Machine-learning estimates for materials that may not exist

Formula; Symmetry; Case; Functional; Remark; Result
TiFeGe2; P4/nmm; neutral Fe vacancy, Fe-rich; ML-r²SCAN; -; energy of formation 0.68 eV
a-Y77Sn17P6; -; -; ML-r²SCAN; "a learned potential made the glass; the modulus is about 15% above a fully relaxed glass's"; Young's modulus 51.7 GPa
rock salt HK; -; -; ML-r²SCAN; -; optical dielectric constant 2.53
ZnCaSi2N4; I-4; N vacancy; ML-DD-RSH-CAM; further charges may be stable; (1+/0) defect level above the top of the valence band 3.88 eV
P4/mmm NbIr(110) on Ima2 Ca2Ga2O5(100); -; -; ML-r2SCAN+rVV10 with HSE06 band edges; this method failed a lab check; barrier height ΦBn 1.01 eV
junction between Al0.3125In0.6875As and CdS on a (001) GaAs substrate; -; -; ML-HSE06 with spin–orbit coupling; this method failed a lab check; valence band offset (In0.6875Al0.3125As relative to CdS) 1.43 eV
hexagonal CaMgSeTe; P6_3mc; -; ML-HSE; -; predicted electronic band gap 2.73 eV
triclinic C6H15N3O7; P-1; -; ML-HSE; -; predicted electronic band gap 5.22 eV
monoclinic AsBa2InO; P2_1/m; -; ML-r2SCAN+U and HSE06; -; low-frequency dielectric constant 19.0
tetragonal Al3Ni12V; P4/mmm; -; ML-r²SCAN; -; plasma frequency 2.38 eV
hexagonal GaN13Si4Ta4; P6_3mc; -; ML-GW (G0W0 from r2SCAN); -; predicted electronic band gap 2.26 eV
Pt(111) on TiO2(001) (brookite structure); -; -; ML-r2SCAN+rVV10; this method failed a lab check; separation work 1.15 J/m^2
rhombohedral Al9Bi2Sb9; R3m; V(Sb), growth conditions most conducive to defect formation; ML-r2SCAN+rVV10 with HSE06 band edges; further charges may be stable; defect formation enthalpy with the Fermi energy at midgap 2.42 eV
InAs0.625P0.375/Hg0.4375Cd0.5625S0.6875Te0.3125 on InP(001); -; -; ML-HSE06 with spin–orbit coupling; this method failed a lab check; conduction band offset (Hg0.4375Cd0.5625S0.6875Te0.3125 relative to InAs0.625P0.375) -0.27 eV
InSb; F-43m; In migration by the vacancy mechanism, charge: 3, path: the easiest; ML-r2SCAN+rVV10 on a learned potential's paths; -; migration energy 1.34 eV
orthorhombic Ag3CsGd2Te5; Cmcm; -; ML-HSE; -; predicted electronic band gap 1.61 eV